Estimates for ideal, clean interfaces

compound  method  remark  result
WN (10-12) grown on hexagonal Co (0001)  ML-predicted r2SCAN+rVV10  -  work of separation (WoS) 4.28 J/m2
NbTe$_2$ (10-1) grown on AgScO$_2$ (01-12)  ML-predicted r2SCAN+rVV10  this method failed a lab check: work of separation  work of separation (WoS) 0.31 J/m2
C2/m Ga4GeO8(20-1) on R-3m KNdTe2(0001)  ML-predicted r2SCAN+rVV10  -  work of separation (WoS) 0.55 J/m2
Sr$_2$NBr (0001) grown on PbTi$_3$O$_7$ (101)  ML-predicted r2SCAN+rVV10  -  work of separation (WoS) 0.82 J/m2
Hf$_3$Te$_2$ (001) grown on YB$_4$ (001)  ML-predicted r2SCAN+rVV10  -  work of separation (WoS) 1.13 J/m2
Mo (100) grown on Pd$_{13}$Te$_3$ (100)  ML-predicted r2SCAN+rVV10  -  work of separation (WoS) 4.99 J/m2
ZrN (100) grown on Sn (110)  ML-predicted r2SCAN+rVV10  -  work of separation (WoS) 1.41 J/m2
Mg$_2$GeO$_4$ (110) grown on BiInO$_3$ (100)  ML-predicted r2SCAN+rVV10  -  work of separation (WoS) 2.85 J/m2
MgCu$_2$ (111) grown on Ti$_3$Al (0001)  ML-predicted r2SCAN+rVV10  -  work of separation (WoS) 3.89 J/m2
Pd(111) on Al2O3(0001) (corundum structure)  ML-predicted r2SCAN+rVV10  this method failed a lab check: a work of adhesion's change between two substrates  interfacial cleavage energy 1.33 J/m2
Ca$_2$Ge (001) grown on KH (100)  ML-predicted r2SCAN+rVV10  -  work of separation (WoS) 0.57 J/m2
ErMg (111) grown on PdCoO$_2$ (0001)  ML-predicted r2SCAN+rVV10  -  work of separation (WoS) 5.69 J/m2
LuRh$_2$ (110) grown on PtIn$_2$ (110)  ML-predicted r2SCAN+rVV10  -  work of separation (WoS) 2.84 J/m2
Pna21 MgGeN2(010) on Fm-3m HfO2(110)  ML-predicted r2SCAN+rVV10  -  work of separation (WoS) 1.65 J/m2
Ti$_2$AlN (10-10) grown on TmAu (110)  ML-predicted r2SCAN+rVV10  -  work of separation (WoS) 1.87 J/m2
Fd-3m MgAl2O4(100) on Pnma SrSnO3(010)  ML-predicted r2SCAN+rVV10  -  work of separation (WoS) 2.46 J/m2